Estimates, from a fitted model

compound | ML-estimated elastic stiffness c_12 [GPa]
Co4Si3Ge5 | 110
Al0.89B1.92Ge0.08 | 100
Cs2Ir0.97Ru0.03Cl6 | 8
LaO12 | 21
LaFe | 32
HoMo2B2C (I4/mmm, No. 139) | 130
P0.99Ga0.01 | 14
Tb2Se3 | 45